Estimated by a model fitted to DFT

When the tetragonal ZnSnP2(100)/tetragonal Ba2SnO4(001) interface is calculated with surrogate r2SCAN+rVV10, the ideal work of separation is 0.68 J/m^2. When the ε-ZnO2H2(010)/trigonal SrMg2Sb2(10-11) interface is calculated with surrogate r2SCAN+rVV10, the ideal work of separation is 1.1 J/m^2. When the orthorhombic YGe3(021)/α-Ga(100) interface is calculated with surrogate r2SCAN+rVV10, the ideal work of separation is 1.32 J/m^2. When the hexagonal Pt2Si3(0001)/orthorhombic MoP2(111) interface is calculated with surrogate r2SCAN+rVV10, the ideal work of separation is 2.38 J/m^2. We ran surrogate r2SCAN+rVV10 on the trigonal Ti3O(10-10)/InSe(0001) (P63/mmc) interface (remark: this method failed a lab check: work of separation) and found that its ideal work of separation is 2.01 J/m^2. When the cubic PrH2(111)/tetragonal TbPO4(110) interface is calculated with surrogate r2SCAN+rVV10 (remark: this method failed a lab check: work of separation), the ideal work of separation is 1.07 J/m^2. When CoAl(110) on NbN(110) (rock salt structure) is calculated with surrogate r2SCAN+rVV10 (remark: this method has passed no lab check, and failed one on pairs that react), the ideal work of separation is 3.35 J/m^2. We ran surrogate r2SCAN+rVV10 on R32 Ni3Se2(10-11) on Cmcm VB(111) and found that its ideal work of separation is 2.4 J/m^2.